# Output of a DFT surrogate for known or invented materials (not calculations)

We ran ML-r2SCAN+rVV10 on monoclinic C<sub>12</sub>H<sub>6</sub>N<sub>18</sub>ORb<sub>2</sub> [C2/c] and found that its average electron effective mass is 15.4 m₀. We ran ML-r2SCAN+rVV10 on monoclinic Ac(ClO<sub>3</sub>)(OH)<sub>2</sub> [P2<sub>1</sub>] and found that its average electron effective mass is 1.12 m₀. When orthorhombic CsNaPdTe<sub>2</sub> [Imm2] is calculated with ML-r2SCAN+rVV10, the average electron effective mass is 0.55 m₀. We ran ML-r2SCAN+rVV10 on monoclinic CH<sub>3</sub>N<sub>5</sub> [P2<sub>1</sub>] and found that its average electron effective mass is 7.9 m₀.